Machine-learning estimates, not calculations

crystal; functional; remark; interfacial work of separation [J m-2]
MgCN₂(011̄2) covered by Mo₅Si₃(100); surrogate r²SCAN+rVV10; this method failed a lab check: work of separation; 1.11
Rb₂SnCl₆(110) covered by Ge(110); surrogate r²SCAN+rVV10; -; 0.71
Pnma LaFeO3(100) on Cc Cu2SnS3(010); surrogate r²SCAN+rVV10; -; 1.25
Pt(111) covered by Sr₂Nb₅O₉(001); surrogate r²SCAN+rVV10; -; 2.48
TiGa₃(112) covered by Nb₃Au(100); surrogate r²SCAN+rVV10; -; 3.49
Sb₂Se₃(100) covered by TiW(111) [bcc (111)]; surrogate r²SCAN+rVV10; this method failed a lab check: work of separation; 3.11
P6/mmm CoSn(0001) on P42/mnm CoGa3(100); surrogate r²SCAN+rVV10; -; 2.97
TiSi₂(111) [Fddd] covered by NiS(101̄1); surrogate r²SCAN+rVV10; -; 2.04
Cu₃Sn(100) covered by YSi(001); surrogate r²SCAN+rVV10; -; 1.96
InS(100) covered by Sb₂Se₃(100); surrogate r²SCAN+rVV10; -; 0.25
HoTe(100) covered by Y₅Ge₃(101̄0); surrogate r²SCAN+rVV10; -; 1.55
MgTe(112̄0) covered by Au(111); surrogate r²SCAN+rVV10; this method failed a lab check: work of separation; 0.99
ScAuSn(110) covered by MgSe(100); surrogate r²SCAN+rVV10; -; 0.83
ZnWO₄(010) covered by NbTe₄(100); surrogate r²SCAN+rVV10; this method failed a lab check: work of separation; 0.36
Zr₂InN(101̄0) covered by Tb(0001); surrogate r²SCAN+rVV10; -; 2.12
CaO₂H₂(0001) covered by Pt(110); surrogate r²SCAN+rVV10; this method failed a lab check: work of separation; 0.6